Surrogate-model predictions

1. I4/mcm W5Si3(110) on Fd-3m YNi2(100): surrogate r2SCAN+rVV10 interfacial work of separation 3.67 J m-2
2. hexagonal Sr (10-11) on trigonal SrMg2As2 (0001): surrogate r2SCAN+rVV10 (remark: this method failed a lab check: work of separation) interfacial work of separation 0.82 J m-2